formula & symmetry & theory & work function Φ [eV] \\
\hline
orthorhombic Lu2SbSe (010) surface & Pmmn, orthorhombic & ML-r2SCAN meta-GGA & 3.18 \\